Estimated by a model fitted to DFT

surrogate HSE06 predicts that the complex formed by a Mn interstitial defect and a Te substitutional on O in Cu₂O (copper oxide) (space group Pn-3m) has a binding energy of the complex (positive means attraction) for (Te_O-Mnᵢ)⁺ formed from Te_O⁰ + Mnᵢ⁺ of 0.3 eV.
estimated HSE06 predicts that the complex formed by a Se substitutional on F and a Hf substitutional on Ca in CaF₂ (calcium fluoride) (space group Fm-3m) has a binding energy of the complex (positive means attraction) for EF = Ev + Eg/2 of 2.03 eV.
ML-estimated HSE06 predicts that the complex formed by a Co substitutional on Si and an Au substitutional on Si in 3C-SiC has a binding energy of the complex (positive means attraction) for (Au_Si-Co_Si)⁻ formed from Au_Si⁻ + Co_Si⁰ of 0.64 eV.
ML-predicted r2SCAN predicts that F migration by the vacancy mechanism in Sc2O3 (space group Ia-3) (bixbyite, on O's site, paired with a vacancy of O, charge +3) has a migration barrier of 1.07 eV.